Source of all values: a machine-learned model estimating the named method's output, not calculations or measurements. Some random noise has been added.

Estimated DFT-r2SCAN interface segregation energy (lowest-energy interface site minus semiconductor bulk site) for an interstitial aluminum atom at the interface between niobium and silicon(001) (remark: an idealized interface): -2.5 eV.
The bulk-to-interface segregation energy for magnesium occupying one Ge site at the junction of pentatitanium trisilicide and germanium(001) (remark: an idealized interface), according to estimated DFT-r2SCAN, is -1.7 eV.
The entry for boron at an interstitial site at the interface between scandium monogermanide and silicon(001) (remark: an idealized interface) records the estimated DFT-r2SCAN dopant segregation energy (positive if the dopant prefers the semiconductor interior to every interface site) as about -3.6 eV.
Next is a single arsenic atom replacing Ge at the titanium disilicide/germanium(001) interface (remark: an idealized interface), where estimated DFT-r2SCAN puts the segregation energy per atom (most stable interface position minus a position inside the semiconductor) at -1.2 eV.
